# Values estimated by a neural network for real and hypothetical materials (not first-principles results)

Calculations on CsSm5Te8 (C2/m) with ML-r2SCAN+U+rVV10 (remark: without LO-TO splitting) yield a highest-frequency Γ mode without LO–TO splitting of 167 cm-1.

With ML-r2SCAN, we obtain for Ca3Ga15La12Ni5 (P2, #3) a shear modulus of 28.9 GPa.

Calculations on Ca3ScRu4 (P4/mmm) with ML-r2SCAN yield a ΔH_f of 0.02 eV/atom.

With ML-r2SCAN, we obtain for Cr12Cu10Rh8Au5S40 (Fmmm) (remark: without LO-TO splitting) a highest-frequency Γ mode without LO–TO splitting of 412 cm-1.

With ML-r2SCAN, we obtain for the Ni3Pt(100) surface (Cm, #8) a surface energy γ of 2.11 J m-2.

Calculations on a neutral Mg vacancy in Ag3AlMg (P4/mmm, #123) (Mg-rich) with ML-r2SCAN yield a defect formation enthalpy ΔH_f of 1.01 eV.

With ML-HSE06 + spin-orbit coupling, we obtain for a MgSe1−xTex (x = 0.0625)/Si0.6875Ge0.28125Sn0.03125 heterostructure on Si0.75Ge0.25(001) (remark: this method failed a lab check) a barrier height for holes going from MgSe0.9375Te0.0625 to Si0.6875Ge0.28125Sn0.03125 of -1.39 eV.

Calculations on a film of TiSb2 on Ge (110) with ML-r2SCAN with HSE06 band edges (remark: this method failed a lab check) yield an n-type barrier height of 0.56 eV.

With ML-r2SCAN+rVV10 with HSE06 band edges, we obtain for the CaZn2P2 (0001)/TaRuSb (110) heterojunction a barrier height for holes going from CaZn2P2 to TaRuSb of -0.19 eV.

Calculations on the Ca2SiO4 (100)/CuGaS2 (110) heterojunction with ML-r2SCAN+rVV10 with HSE06 band edges yield a barrier height for holes going from Ca2SiO4 to CuGaS2 of -2.00 eV.

With ML-r2SCAN+rVV10, we obtain for C11H15NO4 (P21, #4) a K_0 of 13.6 GPa.

With ML-r2SCAN+rVV10 with HSE06 band edges, we obtain for an YbHg (100) contact to hexagonal BN (0001) (remark: this method failed a lab check) an n-type barrier height of 1.17 eV.

With ML-r2SCAN, we obtain for AsFP2Sr5 (I4/mcm, #140) a shear modulus of 28.7 GPa.

With ML-r2SCAN+rVV10, we obtain for the ThLaTe6 homobilayer (remark: this method failed a lab check) an interfacial work of separation of 0.364 J m-2.

With ML-r2SCAN, we obtain for Au4Co6Ga4In2Mn (P-4m2, #115) an estimated bandgap of 0.00 eV.

With ML-r2SCAN+rVV10 with HSE06 band edges, we obtain for Pnma YScO3(001) on I4/mmm Ba2ZrS4(001) a barrier height for holes going from YScO3 to Ba2ZrS4 of -1.00 eV.

With an ML model of the study of a defect (r2SCAN, against HSE06's band edges, with one trapped carrier's self-interaction removed), we obtain for Ge-site Ga in BaGe8O24RaSr6 (Cm, #8) (remark: further charges may be stable) a defect formation enthalpy at mid-gap E_F under the growth conditions most favourable to the defect of 0.53 eV.

Calculations on W21Ge14P65 glass with ML-r2SCAN+rVV10 (remark: a learned potential made the glass) yield a Young's modulus E of 93 GPa.

With ML-r2SCAN, we obtain for GaNiSr2 (R3m, #160) a room-temperature resistivity of 32.0 μΩ-cm.

With ML-r2SCAN, we obtain for PbSi3 on amorphous SiO2 (remark: a learned potential made the glass; this method failed a lab check) a Φ_m,eff of 4.06 eV.

Calculations on Na (110) on top of CaO (110) (rock salt structure) with ML-r2SCAN+rVV10 with HSE06 band edges yield an n-type barrier height of 1.45 eV.

Calculations on glassy In87Si13 with ML-r2SCAN with HSE06's shift (remark: a learned potential made the glass; this method failed a lab check) yield an estimated Tauc gap of 0.93 eV.

Calculations on an InxAl1−xAs (x = 0.4375)/GaAs1−xPx (x = 0.1875) heterostructure on In0.625Ga0.375P(110) with ML-HSE06 + spin-orbit coupling (remark: this method failed a lab check) yield a barrier height for electrons going from In0.4375Al0.5625As to GaAs0.8125P0.1875 of -0.23 eV.

With ML-r2SCAN, we obtain for an isolated Cr impurity in Ca (Fm-3m, #225) an enthalpy of dissolution of the solute from its elemental form of 1.04 eV.

With ML-r2SCAN, we obtain for Al4Au21Cu2In3 (I4/mmm, #139) a plasma frequency of 6.10 eV.

With ML-r2SCAN, we obtain for CaLiN (Pnma, #62) a total (electronic + ionic) dielectric constant of 13.6.

Calculations on amorphous InPO4/1L-MoSe2 with ML-r2SCAN with hybrid band edges (remark: a learned potential made the glass; this method failed a lab check) yield a conduction band offset (CBO, InPO4 relative to MoSe2) of 0.17 eV.

Calculations on interstitial H in HgCdS2 (Pna21) with ML-DD-RSH-CAM (remark: further charges may be stable) yield a (+1/0) defect level above the top of the valence band of 1.69 eV.

With ML-r2SCAN, we obtain for CoGaNd3S7 (Ima2, #46) a m_h* of 4.7 m_e.

With ML-r2SCAN+D4, we obtain for AcBrF2O3Y2 (P-3m1, #164) (temperature: 300) an average lattice thermal conductivity κ_L at 300 K without isotope scattering (Boltzmann transport equation, r2SCAN) of 7.1 W m-1 K-1.

With ML-PBEsol, we obtain for the (101) surface of BaZr4Si3 (P4/mmm) a work function Φ of 3.01 eV.

With ML-r2SCAN+rVV10 with HSE06 band edges, we obtain for AgMg(110) on ZrO2(001) (tetragonal zirconia structure) an n-type barrier height of 0.82 eV.